Output of a DFT surrogate for real and hypothetical materials (not calculations).

ML-HSE06 hybrid DFT run on K3Li2Nb5O15 (P4bm) finished: predicted Eg = 3.67 eV
ML-PBE0 run on Ca3BN3 (P63/mmc) finished: predicted Eg = 2.60 eV